Machine-learning estimates, not calculations

o-HfO2 (space group Pca21), Te on O's site next to W on Hf's site
functional: estimated HSE06
binding energy associated with Te_O(0) + W_Hf(-1) → Te_O–W_Hf(-1): 1.19 eV

4H-SiC, C on Si's site next to Te on Si's site
functional: surrogate HSE06
complex binding energy for total charge +1: 0.51 eV